Ba2Nb4O6N in I4/mmm; ML-DFT (r2SCAN); bulk modulus B: 169 GPa
β-Ga2O3–β-Al0.75In0.5Ga0.75O3 heterointerface, pseudomorphic on β-Lu2O3(−201); an ML model of a dielectric-dependent hybrid + SOC (remark: this method failed a lab check); CBO (β-Al0.75In0.5Ga0.75O3 relative to β-Ga2O3): 0.36 eV
ZnCo2Cl6 in C2/c; ML-r2SCAN+U+rVV10; m_h*: 7.0 m0
ordered MgHf0.5Zr1.5N3 in P-1; ML-DFT (r2SCAN); plasma energy: 4.64 eV
GeThS3 in I-4c2; ML-DFT (r2SCAN); static dielectric constant κ: 30.2
Mo2PdO8 in C2/m; ML-r2SCAN+U; estimated electronic band gap: 1.39 eV
amorphous Ge39Se29Te32; ML-r2SCAN with HSE06's shift (remark: a learned potential made the glass; this method failed a lab check); estimated optical band gap E_g from the Tauc plot: 0.70 eV
Tl2HfI2Br4 in C2/m; ML-r2SCAN+rVV10; m_h*: 1.19 m0
ZrPtIn2 in Cmcm, (001) surface; ML-DFT (r2SCAN); surface energy σ: 1.13 J m-2
InAs–In0.25Al0.1875Ga0.5625As0.125Sb0.875 heterointerface, pseudomorphic on GaSb(001); ML-HSE06 + SOC (remark: this method failed a lab check); CBO (In0.25Al0.1875Ga0.5625As0.125Sb0.875 relative to InAs): 0.88 eV
U3O4(PO4)3 in P-1; ML-r2SCAN+U; m_h*: 18.6 m0
PbBi4Te7 in P-3m1; ML-r2SCAN+rVV10; CBM effective mass: 0.226 m0
Ge33Se29As22Ag16 glass; ML-r2SCAN+rVV10 (remark: a learned potential made the glass); Young's modulus (Y): 41.6 GPa
InP–In0.1875Al0.8125As0.75Sb0.25 heterointerface, pseudomorphic on GaSb(110); ML-HSE06 + SOC (remark: this method failed a lab check); CBO (In0.1875Al0.8125As0.75Sb0.25 relative to InP): 0.65 eV
Y3Ti3O8Se2 in P21/m; ML-r2SCAN+U; CBM effective mass: 2.20 m0
monolayer SnS on 1T-TaSe2; ML-r2SCAN+rVV10 with HSE06 band edges (remark: this method failed a lab check); n-type barrier height: 1.73 eV